Compound, Space group, Method, Absolute spin polarisation at the Fermi level [%]
Ce3In4Ge, C2/m, ML-r2SCAN+rVV10, 5.7